Calculated results with some random noise added

[approximate HSE06] monoclinic hafnium oxide in P2_1/c, tantalum-indium pair (Ta_Hf–In_Hf): (0/-1) defect level above the top of the valence band = 4.84 eV
[approximate HSE06] corundum (alumina), gallium-chlorine pair (Ga_Al–Cl_O): (+2/+1) defect level above the top of the valence band = 0.13 eV